interface between crystalline BaMo and a-ZrO2 by ML-DFT (r2SCAN) (remark: a learned potential made the glass; this method failed a lab check) => effective workfunction Φ_eff 3.50 eV
interface between crystalline Os3Ru and a-HfO2, with 2 O/nm² at the interface by ML-DFT (r2SCAN) (remark: a learned potential made the glass; this method failed a lab check) => effective workfunction Φ_eff 4.79 eV
Ta3Bi on amorphous ZrO2 by ML-DFT (r2SCAN) (remark: a learned potential made the glass; this method failed a lab check) => effective workfunction Φ_eff 4.11 eV
interface between Tc3Pd and a-SiO2 by ML-DFT (r2SCAN) (remark: a learned potential made the glass; this method failed a lab check) => effective workfunction Φ_eff 4.33 eV
SrTl on amorphous ZrO2 by ML-DFT (r2SCAN) (remark: a learned potential made the glass; this method failed a lab check) => effective workfunction Φ_eff 3.55 eV
interface between Zn3Zr and a-HfO2 by ML-DFT (r2SCAN) (remark: a learned potential made the glass; this method failed a lab check) => effective workfunction Φ_eff 3.67 eV
interface between Cr3Ta and a-Al2O3 by ML-DFT (r2SCAN) (remark: a learned potential made the glass; this method failed a lab check) => effective workfunction Φ_eff 3.98 eV
PdTi on amorphous Al2O3 by ML-DFT (r2SCAN) (remark: a learned potential made the glass; this method failed a lab check) => effective workfunction Φ_eff 4.01 eV
interface between crystalline MoTaN2 and a-Al2O3, with 4.5 O/nm² at the interface by ML-DFT (r2SCAN) (remark: a learned potential made the glass; this method failed a lab check) => effective workfunction Φ_eff 4.90 eV
interface between Mn3Bi and a-HfO2, with 4.5 O/nm² at the interface by ML-DFT (r2SCAN) (remark: a learned potential made the glass; this method failed a lab check) => effective workfunction Φ_eff 4.52 eV
crystalline TiVN2 on amorphous Al2O3 by ML-DFT (r2SCAN) (remark: a learned potential made the glass; this method failed a lab check) => effective workfunction Φ_eff 3.62 eV
interface between crystalline Zr3Ru and a-HfSiO4, with 7 O/nm² at the interface by ML-DFT (r2SCAN) (remark: a learned potential made the glass; this method failed a lab check) => effective workfunction Φ_eff 3.86 eV
interface between Ni3Sc and a-SiO2 by ML-DFT (r2SCAN) (remark: a learned potential made the glass; this method failed a lab check) => effective workfunction Φ_eff 3.88 eV
interface between crystalline Pt3Cr and a-HfO2, with 2 O/nm² at the interface by ML-DFT (r2SCAN) (remark: a learned potential made the glass; this method failed a lab check) => effective workfunction Φ_eff 5.27 eV
interface between MgSi and a-ZrO2 by ML-DFT (r2SCAN) (remark: a learned potential made the glass; this method failed a lab check) => effective workfunction Φ_eff 3.58 eV
interface between crystalline HfWC2 and a-ZrO2 by ML-DFT (r2SCAN) (remark: a learned potential made the glass; this method failed a lab check) => effective workfunction Φ_eff 3.90 eV